Predictions of a model fitted to DFT for known or invented materials (not simulated directly)

| compound | space group | case | functional | WF [eV] |
|---|---|---|---|---|
| Ba$_{4}$AgZn | P4/mmm, #123 | (001) surface plane | ML-DFT-r2SCAN | 2.8 |
| Zr$_{3}$Si$_{2}$N$_{2}$ | P6$_{3}$/mmc, #194 | (10-12) surface plane | ML-DFT-r2SCAN | 3.5 |
| TiHfS | I-4m2, #119 | (110) surface plane | ML-DFT-r2SCAN | 3.5 |
| LiMn$_{3}$Sb$_{2}$ | P4/nmm, #129 | (113) surface plane | ML-DFT-r2SCAN | 4.0 |